These calculated values have been blurred a little, so none is exact

{"formula": "α-Al2O3", "sg": "R-3c", "case": "N on O's site next to Zr on Al's site", "xc": "approximate HSE", "pairing energy (positive = bound) for N_O^{-} + Zr_Al^{+} -> (N_O-Zr_Al)^{0} [eV]": 0.68}
{"formula": "monoclinic hafnium(IV) oxide", "sg": "P2_1/c, monoclinic", "case": "Ca_Hf–Ti_Hf center", "xc": "approximate HSE", "pairing energy (positive = bound) for Ca_Hf^{2-} + Ti_Hf^{-} -> (Ca_Hf-Ti_Hf)^{3-} [eV]": -0.35}
{"formula": "wurtzite gallium mononitride", "case": "Li_Ga–Zn_Ga center", "xc": "approximate HSE", "remark": "the host may rearrange around Li_Ga–Zn_Ga(0)", "pairing energy (positive = bound) for Li_Ga^{0} + Zn_Ga^{0} -> (Li_Ga-Zn_Ga)^{0} [eV]": 1.11}
{"formula": "cubic diindium trioxide", "case": "Al_In–N_O center", "xc": "approximate HSE", "pairing energy (positive = bound) for Al_In^{0} + N_O^{0} -> (Al_In-N_O)^{0} [eV]": -0.2}
{"formula": "monoclinic gallium sesquioxide", "case": "Ca_Ga–v_O center", "xc": "approximate HSE", "pairing energy (positive = bound) for n-type limit, EF = Ec [eV]": 0.34}